AgBaCaF11Ni2 [C2, no. 5] | ML-r²SCAN+U+rVV10 shifted to the HSE06 gap | ideal PCE at 0.5 μm absorber thickness (direct transitions only): 27 %
Au3Ga2Sr3 [Cmcm, no. 63] | ML-r2SCAN | abs. cross section per particle volume (small sphere in water, 400–700 nm): 25 μm²/μm³
Sb3CuSiS7 [P63], at 300 K | ML-r2SCAN | median heat-carrier MFP: 32 nm
MnRu2Sc [Pca2_1, no. 29] | ML-r2SCAN | elastic constant C66: 62 GPa